These calculated values have been blurred a little, so none is exact

approximate r2SCAN run on Si2N2O (Cmc21), F_N-V_N pair with charge +3, orthorhombic (remark: r2SCAN's barrier changed by -0.31 eV from the smaller supercell to the larger, so it may not be converged in the cell's size; The guest and the vacancy have formal charges of one sign, so they may repel, and be kept together only by the definition; At the highest saddle the closed shell isn't the lowest electronic state) finished: hopping barrier for long-range diffusion (along [0 1 0]) = 4.5 eV